Crystal & Symmetry & Functional & Phonon-limited resistivity at 300 K [μΩ cm] \\
\hline
LiCa4Y3Cu8Ge8 & I-4m2 & ML-r2SCAN & 27.5 \\
SrAgSi3 & I4mm & ML-r2SCAN & 19.1 \\
Pt5Te4 & P21/c & ML-PBEsol & 20.0 \\
DyP12 & Fm-3m & ML-r2SCAN & 59 \\
La2Fe5C4 & Fmmm & ML-r2SCAN & 63 \\
Sr2NiSi & R3m & ML-r2SCAN & 24.9 \\
KGa2Cd2 & I4/mmm & ML-r2SCAN & 17.4 \\
CaY & Cmcm & ML-r2SCAN & 70 \\
BaPdSn3 & I4mm & ML-r2SCAN & 20.3 \\
ScCoGa5 & P4/mmm & ML-r2SCAN & 13.6 \\
Sr2LaBi6Pd4 & R3 & ML-r2SCAN & 110 \\
YMg3Zr12Ga4N12 & Im-3m & ML-r2SCAN & 48 \\
Ca2Rh & Pnma & ML-r2SCAN & 29.9 \\
Pd2Ge & P-62m & ML-r2SCAN & 16.3 \\
MgNiSi & I41md & ML-r2SCAN & 20.6 \\
Bi3SbAs2 & P3m1 & ML-r2SCAN & 66 \\
Sr3Ca8Mg16Pd12 & I4/mmm & ML-r2SCAN & 20.3 \\
SrMg & Pm-3m & ML-r2SCAN & 16.3 \\
CeAl2 & Fd-3m & ML-PBEsol & 49 \\
Ga3Ge & Fm-3m & ML-r2SCAN & 10.8 \\
BaScB12 & Fm-3m & ML-PBEsol & 12.8 \\
TbNiCo & P-62m & ML-r2SCAN & 56 \\
KMnTe3 & P-1 & ML-r2SCAN & 137 \\
Ba3Nb3Ga3Au14 & Pnn2 & ML-PBEsol & 80 \\